Machine-learning estimates for possibly hypothetical materials (not first-principles results).

formula, functional, remark, n-type barrier height [eV]
Ru(0001) (P6_3/mmc) contact to K3Sb(10-11) (P6_3/mmc), ML-r2SCAN+rVV10 with HSE06 band edges, this method failed a lab check, -0.39